Estimated by a model fitted to DFT

Calculations on F replacing an O atom next to I substituting for O in rutile TiO2 with estimated HSE06 yield a binding energy (positive if they attract) (between neutral defects) of 0.13 eV.

Calculations on the first-neighbour pair formed by Re occupying one Mo site and the Na interstitial in molybdenite (MoS2) [P63/mmc] with ML-HSE06 (remark: shallow levels aren't counted) yield a ε(+2/+1) − E_V of 0.58 eV.

With ML-estimated HSE06, we obtain for Mo on Zn's site next to Si on Zn's site in wurtzite ZnO a binding energy of the pair in charge state +2 of -0.29 eV.

With ML-estimated HSE06, we obtain for gallium migration by the vacancy mechanism in Ge [Fd-3m] (diamond-cubic, on Ge's site, paired with a vacancy of Ge, charge 0) a migration barrier of 0.99 eV.

Calculations on a Mn_i interstitial paired with a sodium atom at an interstitial site in Hf0.5Zr0.5O2 in hafnia's polar orthorhombic form, with Hf and Zr in alternate (001) planes with estimated HSE06 yield a binding energy at E_F = the conduction band's bottom of 0.36 eV.

Calculations on selenium on the nitrogen site paired with a W_B substitution in zinc-blende BN with ML-HSE06 yield a fixed-charge binding energy for Se_N(+1) + W_B(+1) → Se_N–W_B(+2) of -0.37 eV.

Calculations on Hf on Ru moving with a neighbouring V_Ru in Ru [P63/mmc] (hcp) with ML-estimated r2SCAN yield a kinetic barrier to long-range diffusion of 2.53 eV.

Calculations on W migration by the vacancy mechanism in TiC [Fm-3m] (rock-salt, on C's site, paired with a vacancy of C) with surrogate r2SCAN yield a migration barrier of 4.55 eV.